{"compound": "a-Ge₅₄Te₄₆", "method": "ML-r2SCAN+D3", "remark": "a learned potential made the glass", "ΔE_f [eV per atom]": 0.06}
{"compound": "Sb₃Ti gate on ZrO₂", "method": "ML-DFT (r2SCAN)", "remark": "a learned potential made the glass; this method failed a lab check", "effective work function [eV]": 4.30}
{"compound": "ZnP₂", "space_group": "#96", "system": "Ge_P", "method": "ML-hybrid DFT (HSE06)", "remark": "further charges may be stable", "charge-state transition level (0/−) referenced to the VBM [eV]": 0.86}
{"compound": "Ca3Cu2Au4", "space_group": "C2/m", "method": "ML-DFT (r2SCAN)", "Drude plasma frequency [eV]": 4.99}
{"compound": "Nb5Si3N", "space_group": "P63/mcm", "method": "ML-DFT (r2SCAN)", "shear elastic modulus [GPa]": 132}
{"compound": "film of PdCoO₂(0001) on BP(110)", "method": "ML-r2SCAN+rVV10 with HSE06 band edges", "remark": "this method failed a lab check", "electron barrier height [eV]": 1.38}
{"compound": "CaHfO3/BaTi0.25Ge0.75O3 on KTaO3(001)", "method": "an ML model of a dielectric-dependent hybrid + SOC", "remark": "this method failed a lab check", "CBM of the second layer relative to the first layer [eV]": -2.98}
{"compound": "film of V₂Ga₅ on GaN(0001̄)", "method": "ML-r2SCAN with HSE06 band edges", "remark": "this method failed a lab check", "electron barrier height [eV]": 0.39}
{"compound": "AlP(100)/Lu₂O₃(100) interface", "method": "ML-r2SCAN+rVV10 with HSE06 band edges", "VBM of the film relative to the substrate [eV]": 2.65}
{"compound": "BaHfSi₃Te₉", "space_group": "#188", "method": "ML-DFT (r2SCAN)", "average LTC at 300 K excluding isotope scattering, from r2SCAN Boltzmann transport calculations [W/(m·K)]": 0.47}
{"compound": "amorphous As11Ge9Si8Se72", "method": "ML-r2SCAN+rVV10", "remark": "a learned potential made the glass", "elastic modulus (E) [GPa]": 12.8}
{"compound": "K₀.₅Na₀.₅SbO₃/La₀.₅Bi₀.₅ScO₃ heterostructure, (001) orientation, at the in-plane lattice constant of La₀.₅Bi₀.₅ScO₃", "method": "an ML model of a dielectric-dependent hybrid + SOC", "remark": "this method failed a lab check", "CBM of the second layer relative to the first layer [eV]": 3.14}
{"compound": "a-Ge₄₁Ag₆Te₅₃", "method": "ML-r2SCAN+rVV10", "remark": "a learned potential made the glass", "energy of formation [eV per atom]": 0.07}
{"compound": "Fe₅ZnAl₂", "space_group": "#139", "system": "(101) face", "method": "ML-DFT (r2SCAN)", "NH₃ adsorption energy (r2SCAN) [eV]": -0.92}
{"compound": "amorphous Sc72Ga25Ca3 oxynitride with 21% N", "method": "ML-r2SCAN with HSE06's shift", "remark": "a learned potential made the glass; this method failed a lab check", "estimated Tauc gap [eV]": 3.90}
{"compound": "Nb3Pt on InGaAs2(001)", "method": "ML-DFT (r2SCAN)", "interfacial energy [J/m2]": 0.64}